Rough figures, taken from calculations and perturbed at random

[approximate HSE06] HfZrO4 (space group Pc), interstitially diffusing Cu [+1], ordered ferroelectric: hopping barrier for long-range diffusion (along [1 0 0]) = 0.69 eV
[approximate r2SCAN] TiO2, Sn_Ti–V_Ti complex carrying total charge -4, anatase (remark: The r2SCAN search in 96 sites also met a path whose top is at only about 2.1 eV): hopping barrier for long-range diffusion (in all three dimensions) = 2.33 eV